Ni9S4Te2 (P321), S and Ni on each other's sites, charge: 0 by ML-DFT (r2SCAN) -> close anti-site pair energy 3.60 eV
glassy Zr-Si-O (cation ratio Zr:Si = 95:5) by ML-DFT (r2SCAN) (remark: a learned potential made the glass) -> static dielectric constant ε_0 23.1
InSb0.25N0.75/Ga0.0625In0.9375P heterojunction (substrate: GaAs(001)) by ML-HSE06 + spin-orbit coupling (remark: this method failed a lab check) -> ΔE_c (In0.9375Ga0.0625P relative to InN0.75Sb0.25) 0.55 eV
GeNa2O3 (Cmc21) by ML-DFT (r2SCAN) (remark: without LO-TO splitting) -> highest phonon wavenumber at q = 0 (without LO–TO splitting) 815 cm^-1
crystalline TaTi on amorphous HfO2 by ML-DFT (r2SCAN) (remark: a learned potential made the glass) -> rigid work of separation 3.89 J m-2
glassy aluminum silicon yttrium oxide (Si/(Al+Si+Y) = 0.36, Y/(Al+Si+Y) = 0.08) by ML-DFT (r2SCAN) (remark: a learned potential made the glass) -> formation energy -3.09 eV atom⁻¹
glassy phosphorus zinc indium oxide (Zn/(P+Zn+In) = 0.45, In/(P+Zn+In) = 0.06) by ML-r²SCAN+rVV10 (remark: a learned potential made the glass) -> Young's modulus of elasticity 63 GPa
CeF6RbTl (P42nm) by ML-hybrid DFT (HSE06) -> estimated VBM–CBM gap 3.59 eV
Sc2Se4Zn spinel by ML-DFT (r2SCAN) -> r2SCAN-BTE orientationally averaged lattice thermal conductivity at room temperature in the isotopically pure limit 6.5 W/m-K
Li3YBi2Se6 (C2/m), (112) surface by ML-r²SCAN+rVV10 -> ionization potential (IP) 5.28 eV
Pd2Te2V (Pnma) by ML-DFT (r2SCAN) -> room-temperature resistivity 118 μΩ cm
Ga2Mg12Zn7 (Cmmm), (001) facet by an ML model of the study of adsorption in HSE06+D4 (starting from r²SCAN+rVV10's structures) -> S* adsorption energy ΔE_ads (hybrid DFT, HSE06+D4) -1.89 eV